Learned estimates of DFT results for possibly hypothetical materials

1. davanite (K2TiSi6O15): ML-r2SCAN hole Frohlich coupling 10
2. Sr2Pb [Pnma, #62]: ML-r2SCAN hole Frohlich coupling 0.5
3. SnSSe [P21/c]: ML-r2SCAN+rVV10 and r2SCAN hole Frohlich coupling 1.4
4. TlSbAs2S6 [P2_1, #4]: ML-r2SCAN hole Frohlich coupling 2.3
5. LuTaO4 [I4_1/amd, #141]: ML-r2SCAN hole Frohlich coupling 5
6. In24Al7BN32 [P1, #1]: ML-r2SCAN hole Frohlich coupling 1.3
7. K4Ge3Si16B4 [Amm2, #38]: ML-r2SCAN hole Frohlich coupling 0.24
8. BeIn2Te2Se2 [P1]: ML-r2SCAN+rVV10 and r2SCAN hole Frohlich coupling 0.6
9. BaCr2O7 [P2_1, #4]: ML-r2SCAN hole Frohlich coupling 16
10. BaGaBSe4 [P4/nbm, #125]: ML-r2SCAN+rVV10 and r2SCAN hole Frohlich coupling 1.7
11. Ag2Ga2SiS6 [Cc, #9]: ML-r2SCAN hole Frohlich coupling 1.8
12. Rb5Mg4Te8Au3 [P2_1/c, #14]: ML-r2SCAN hole Frohlich coupling 3.1
13. Tl6Si2O7 [I4, #79]: ML-r2SCAN hole Frohlich coupling 4
14. ClH4BePO4 [P1]: ML-r2SCAN hole Frohlich coupling 8
15. BaAl2Te4 [P-4m2, #115]: ML-r2SCAN+rVV10 and r2SCAN hole Frohlich coupling 1.1
16. Ba2SrSeO6 [Fm-3m, #225]: ML-r2SCAN hole Frohlich coupling 6
17. Zn8Se7S [F-43m]: ML-r2SCAN hole Frohlich coupling 0.9
18. Mn2Zn2CuPbO6 [Pmn2_1, #31]: ML-r2SCAN hole Frohlich coupling 3
19. ScNa(SO4)2 [P2_1/m, #11]: ML-r2SCAN hole Frohlich coupling 11
20. AgMg2InS4 [P1]: ML-r2SCAN hole Frohlich coupling 1.9
21. K3Sc3TiS8 [R-3m, #166]: ML-r2SCAN hole Frohlich coupling 1.9
22. K2TiHf6O15 [P-1, #2]: ML-r2SCAN hole Frohlich coupling 7
23. YVO4 [I4_1/amd, #141]: ML-r2SCAN hole Frohlich coupling 5
24. Ra3NF3 [P2_1/m, #11]: ML-r2SCAN hole Frohlich coupling 8
25. Na2GeSO6 [P2_1/c, #14]: ML-r2SCAN hole Frohlich coupling 9
26. Ba2HfSe6 [P42/nmc]: ML-r2SCAN+rVV10 and r2SCAN hole Frohlich coupling 1.7
27. ordered SiSe1.5S0.5 [Cm, #8]: ML-r2SCAN+rVV10 and r2SCAN hole Frohlich coupling 0.8
28. AmGaCl4 [P-42c]: ML-r2SCAN hole Frohlich coupling 10
29. Si2O3S [Cm, #8]: ML-r2SCAN+rVV10 and r2SCAN hole Frohlich coupling 3.1
30. TlAsSe2 [Cc, #9]: ML-r2SCAN+rVV10 and r2SCAN hole Frohlich coupling 1.4
31. C24H30O18P6Tb2 [P-1, #2]: ML-r2SCAN+rVV10 and r2SCAN hole Frohlich coupling 6
32. LaAuSe2 [Pmn2_1, #31]: ML-r2SCAN+rVV10 and r2SCAN hole Frohlich coupling 1.4